Output of a DFT surrogate for possibly hypothetical materials:

CaSi₂Bi₂Se₄O₄ (P2₁) by ML-DFT (r2SCAN) → hole mass 1.1 m_e
La3Cu2Ag (P-3m1), (10-11) surface by ML-DFT (r2SCAN) → work function 2.7 eV
Ti3Be4GaSi7 (P63/mmc) by ML-DFT (r2SCAN) → resistivity at 300 K 22 μΩ cm
melt-quenched amorphous La₀.₅₂Ti₀.₄₈O₁.₇₄ by ML-DFT (r2SCAN) (remark: a learned potential made the glass) → static dielectric constant 24
In0.125Ga0.875N/Al0.6875Ga0.3125N on GaN(0001) by ML-HSE06 with spin–orbit coupling (remark: this method failed a lab check) → electron barrier from the first layer into the second 1.2 eV
amorphous Al₂O₃ with a crystalline Ta₃AlOs₄ overlayer, with 7 O/nm² at the interface by ML-DFT (r2SCAN) (remark: a learned potential made the glass; this method failed a lab check) → effective work function 4.7 eV
Hf6MoSeN6O7 (P21) by ML-DFT (r2SCAN) → electronic permittivity 6.9
Cr3Ir4N2 (P63/mmc) by ML-DFT (r2SCAN) → shear modulus 197 GPa
indium(II) oxide (I4/mmm), F_O center by ML-r2SCAN with HSE06 band edges (remark: further charges may be stable) → transition level above valence band (+1/0) 1.6 eV
melt-quenched amorphous Si₀.₃₆Nb₀.₃₅Al₀.₂₉O₂.₀₃ by ML-r2SCAN+rVV10 (remark: a learned potential made the glass) → Young's modulus 71 GPa
RbPN₂ (I4̄2d), C_N center, in the growth regime where the defect forms most readily by ML-r2SCAN with HSE06 band edges (remark: further charges may be stable) → formation energy with Fermi level in mid gap 1.8 eV
CuAuAl₂Te₄ (I4̄2m) by ML-r2SCAN+rVV10 → hole mass 0.5 m_e